Neural-network predictions.

compound & symmetry & case & method & result \\
\hline
Ba2SbO2F & R-3m & at 300 K & ML-r2SCAN meta-GGA & isotopically pure lattice thermal conductivity 2.13 W/(m K) \\
Cs4Zn3Sn3P10 & P1 & at 300 K & ML-r2SCAN meta-GGA & isotopically pure lattice thermal conductivity 1.10 W/(m K) \\
monoclinic ZnHg$_2$S$_3$ & Cc & temperature: 300 & ML-r2SCAN meta-GGA & mean lattice thermal conductivity with one isotope of each element at 300 K by the Boltzmann equation in r2SCAN 0.63 W/(m K) \\
rhombohedral CaGe$_2$B$_6$ & R3m & temperature: 300 & ML-r2SCAN meta-GGA & mean lattice thermal conductivity with one isotope of each element at 300 K by the Boltzmann equation in r2SCAN 34 W/(m K) \\